Machine-learning estimates, not calculations

With ML-estimated r²SCAN+rVV10, we obtain for the GeSe(001)/Ag₂BaS₂(0001) interface a W_sep of 0.45 J m⁻². With ML-estimated r²SCAN+rVV10, we obtain for the Mo₃Ge(110)/Pt(110) interface a W_sep of 6.33 J m⁻². With ML-estimated r²SCAN+rVV10, we obtain for P213 PtAl(111) on Im-3m Ta(110) a W_sep of 4.35 J m⁻². Calculations on the Pd(100)/InTe(100) interface with ML-estimated r²SCAN+rVV10 yield a W_sep of 2.39 J m⁻². With ML-estimated r²SCAN+rVV10, we obtain for the Ti₂GaC(0001)/Y₅Si₃(0001) interface a W_sep of 3.07 J m⁻². Calculations on the SrAg₅(112̄1)/SrCaGe(001) interface with ML-estimated r²SCAN+rVV10 (remark: this method failed a lab check: work of separation) yield a W_sep of 1.34 J m⁻². With ML-estimated r²SCAN+rVV10, we obtain for P63/mcm Zr5Al3C(0001) on P63/mmc YSF(0001) (remark: this method failed a lab check: work of separation) a W_sep of 1.44 J m⁻². With ML-estimated r²SCAN+rVV10, we obtain for the Nb₃Sn(110)/Hf₅Si₃(101̄0) interface a W_sep of 5.27 J m⁻². Calculations on the SnS(100)/trigonal La₂O₃(011̄1) interface with ML-estimated r²SCAN+rVV10 yield a W_sep of 0.56 J m⁻². With ML-estimated r²SCAN+rVV10, we obtain for Pm-3m Sr3BiN(110) on R-3m B6P(10-11) a W_sep of 1.3 J m⁻². Calculations on P21/c Pd7Se2(001) on R-3m NaErS2(10-14) with ML-estimated r²SCAN+rVV10 (remark: this method failed a lab check: work of separation) yield a W_sep of 1.15 J m⁻². Calculations on the VB₂(101̄2)/InF₃(011̄2) interface with ML-estimated r²SCAN+rVV10 (remark: this method failed a lab check: work of separation) yield a W_sep of 1.97 J m⁻².